Properties predicted by machine learning for materials that may not exist (not simulated directly)

Calculations on Al$_3$V$_3$Zn$_2$Co$_3$Ag$_4$ in P$\bar{3}$m1 with ML-r²SCAN yield a mean interband ε2 from 800 to 2500 nm of 38.8.
Calculations on Pr$_2$NiZrO$_6$ in P2$_1$/c with ML-r2SCAN+U yield a hydrostatic bulk modulus of 165 GPa.